As4CrNi3 (Pm) by ML-DFT (r2SCAN) => shear modulus 59 GPa
Al4SiS8 (R3m) by ML-HSEsol => electronic permittivity 5.7
amorphous Al62Sr32Si6 oxide by ML-r2SCAN with HSE06's shift (remark: a learned potential made the glass; this method failed a lab check) => predicted Tauc gap 5.3 eV
Bi6GeLiNaSn (P21/m) by ML-r2SCAN+rVV10 => formation energy -0.1 eV per atom
B8Be4Cr10Zr3 (I4/mmm) by ML-DFT (r2SCAN) => predicted band gap 0.0 eV
HgLa2Te(1 0 2) (P4/mmm) by ML-DFT (r2SCAN) => work function 3.0 eV
As6Mg4N12O(1 1 0) (I-43m), from the bulk band edges by ML-DFT (r2SCAN) => ionization potential 6.7 eV
Hf3Si2 (P4/mbm), Hf migration by the interstitial mechanism, path: the easiest by ML-r2SCAN on a learned potential's paths => migration barrier 0.5 eV
Ce6Ga2N (Fm-3m) by ML-DFT (PBEsol) => predicted band gap 0.0 eV
Li2PbGeS4 (I-42m) by ML-DFT (PBEsol) => formation energy -0.9 eV per atom
CuF12La2SrZn2 (R3) by ML-DFT (r2SCAN) => hole mass 18 m_e
La8Pt4Se3 (R-3m) by ML-r2SCAN+rVV10 => shear modulus 24 GPa
amorphous SiO2/HfO2 with an oxide layer of 75% Nb and 25% P by ML-DFT (r2SCAN) (remark: a learned potential made the glass; this method failed a lab check; the HfO2 is largely crystalline) => threshold shift -0.33 V
YSc8Ag3Te15 (P21/m) by ML-r2SCAN+rVV10 => mean electron effective mass 0.7 electron masses
Ga0.38Si0.33In0.29O1.67 glass by ML-r2SCAN+rVV10 (remark: a learned potential made the glass) => Young's modulus 91 GPa
AsCsSe3 (P21), As/Cs site exchange, charge: 0 by ML-r2SCAN+rVV10 => energy to exchange two nearby atoms 1.8 eV
zirconium oxide(1 1 1) (Fm-3m), from the bulk band edges by ML-hybrid DFT (HSE06) => ionization potential 7.8 eV
Ca5In10O32Pb6 (Pnc2), temperature: 300 K by ML-DFT (r2SCAN) => isotopically pure lattice thermal conductivity 3.1 W/(m K)
HgIn7Te12 (R-3) by ML-DFT (PBEsol) => resistivity at 300 K 140 μΩ cm
Cl3F3Fe2Sr (P212121) by ML-hybrid DFT (HSE06) => electronic permittivity 2.8
AlSn2Y5(2 1 1) (I4/mcm) by ML-DFT (r2SCAN) => surface energy 1.1 J/m²
amorphous Al37La35Mo19Hf9 oxynitride with 39% N by ML-r2SCAN+rVV10 (remark: a learned potential made the glass) => density 5.7 g/cm³
Pr2Ir2O (P4/mmm), (110) surface by ML-r2SCAN+rVV10 => surface energy 1.5 J/m²
MoSeS (P63mc), interstitial H, in the growth that favours it most by ML-r2SCAN+rVV10 with HSE06 band edges (remark: further charges may be stable) => formation energy with Fermi level in mid gap 1.9 eV